Wherever a method is named below, the value is a machine-learned estimate of what it would give, not a calculation or measurement. Some random noise has been added.

Our ML-r2SCAN estimate of the segregation energy (energy change on moving the dopant from inside the semiconductor to its most stable interface site) for Y3Au2 on SiGe(001) with P at a site normally held by Si at the interface (remark: an idealized interface) is -1.8 eV.
We consider substitutional S at the boundary between Si(001) and a film of Li (remark: an idealized interface), for which the ML-r2SCAN segregation energy per dopant atom is about -4.54 eV.
Note that the ML-r2SCAN segregation energy (best interface site versus semiconductor bulk, negative values favour pile-up) for the NbAu2/Si(111) interface with the Ru_i defect (remark: an idealized interface) is -1.85 eV.
Q: What is the ML-r2SCAN segregation energy per atom (most stable interface position minus a position inside the semiconductor) for Te occupying one Si site located at the Si(110)/CoSi boundary (remark: an idealized interface)? A: -1.83 eV.
ML-r2SCAN predicts the segregation energy per atom (most stable interface position minus a position inside the semiconductor) for an extra Ni atom between lattice sites at the Ti (hcp)/Si(001) interface (remark: an idealized interface) to be -1.5 eV.
As for the Ni interstitial at the buried interface of Au (fcc)-covered SiGe(001) (remark: an idealized interface), the bulk-to-interface segregation energy with ML-r2SCAN comes out at -0.91 eV.
In ML-r2SCAN, the interfacial segregation energy (energy at the preferred interface site, taking the semiconductor interior as zero) associated with Se occupying one Si site at the plane of contact between Mo (bcc) and SiGe(001) (remark: an idealized interface) is about -1.8 eV.
Q: What is the ML-r2SCAN interface segregation energy (referenced to the dopant inside the semiconductor, negative if the best interface site attracts it) for the Bi_Si substitutional defect sitting between the NbGe2 film and the SiGe(110) surface (remark: an idealized interface)? A: about -1.4 eV.
The ML-r2SCAN value of the interface segregation energy (lowest-energy interface site minus semiconductor bulk site) for an extra C atom between lattice sites at the Nb/Ge(001) interface (remark: an idealized interface) is -3.0 eV.
Next is interstitial H at the boundary between Si(111) and a film of TaCr2 (remark: an idealized interface), where ML-r2SCAN puts the segregation energy (dopant energy at the best interface site minus that inside the semiconductor) at -1.6 eV.
In the case of a single Na interstitial at the plane of contact between Pd2Si (Fe2P type) and Ge(111) (remark: an idealized interface), the energy of segregation (dopant at the optimal interface site minus dopant in the semiconductor) from ML-r2SCAN is -1.3 eV.
ML-r2SCAN puts the dopant segregation energy (best interface site relative to the semiconductor interior, negative if the interface is preferred) for S on a host lattice site located at the Ge(111)/CoSi boundary (remark: an idealized interface) at -1.86 eV.
Applied to a single S interstitial at the interface that Si(111) forms with LaIr5 (remark: an idealized interface), ML-r2SCAN gives the interface segregation energy (referenced to the dopant inside the semiconductor, negative if the best interface site attracts it) as -1.8 eV.
